Surrogate-model predictions for possibly hypothetical materials:

an ML model of a learned potential run on amorphous Ge17Si10Te73 finished: density = 5.02 g/cm³
ML-DFT-HSE06 run on KMn3AlO8 (P-1) finished: energy of formation = -2.06 eV per atom
ML-DFT-r2SCAN run on Ni3Hf on amorphous Al2O3 (remark: a learned potential made the glass) finished: unrelaxed work of separation = 2.12 J/m²
ML-DFT-r2SCAN run on yttrium orthotantalate (Cmc21), at 300 K finished: isotopically pure lattice thermal conductivity = 3.7 W/(m K)
ML-DFT-r2SCAN run on TiMo3 (Fm-3m), (211) surface finished: work function = 3.96 eV
ML-r²SCAN+rVV10 with HSE06 band edges run on MgMoO4 (110) deposited on rhombohedral Al2O3 (0001) finished: valence offset (film less substrate) = -0.61 eV
ML-r²SCAN+rVV10 run on Mn4BeZn3Te8 (Cc) finished: estimated band gap = 1.76 eV
ML-DFT-r2SCAN run on CsKU2O7 (P4/mmm) finished: hole mass = 2.08 m_e
ML-r²SCAN with HSE06 band edges run on Ti2Pd3/InAlAs2 (110) interface (remark: this method failed a lab check) finished: electron barrier = 0.48 eV
ML-r²SCAN+U run on (1 0 1) MnZrO3 surface (Ibca) finished: surface energy = 1.11 J/m²
ML-r²SCAN+rVV10 run on carbon (P63/mmc), isolated Ru solute atom finished: heat of solution from its element = 5.32 eV
ML-r²SCAN+rVV10 with HSE06 band edges run on hexagonal CdSe (10-10) deposited on Nb2O5 (001) finished: valence offset (film less substrate) = 2.72 eV